- LaZn(111) surface [Pm-3m]: an ML model of the study of adsorption in HSE06+D4 (starting from r2SCAN's structures) ΔE_Cl* (HSE06+D4) -2.9 eV